These calculated values have been blurred a little, so none is exact

Q: What does approximate HSE06 give for a N atom occupying an O site beside Ga on the Al site in sapphire (Al2O3)?
A: The depth of the 0/-1 level below the CBM is 5.38 eV.

Q: What does approximate HSE06 give for a C_N substitution in bulk hexagonal BN?
A: The E_C − ε(0/-1) is 3.29 eV.

Q: What does approximate HSE06 give for the Mg_Hf-Ta_Hf complex in HfO2 (Pca21)?
A: The transition level below conduction band (-1/-2) is 1.58 eV.